Surrogate-model predictions (not calculations):

Calculations on LaTlSnTe3 (space group P21/m, monoclinic) with ML-r2SCAN+rVV10 yield a bandgap calculated with spin–orbit coupling (SOC) of 0.94 eV.